Formula	Symmetry	System	Theory	Surface energy [J/m2]
Mg2ZnGeS4	I-42m	(001) surface	ML-r2SCAN meta-GGA	0.47
W4N2H	P-3m1	(0001) surface	ML-r2SCAN meta-GGA	1.52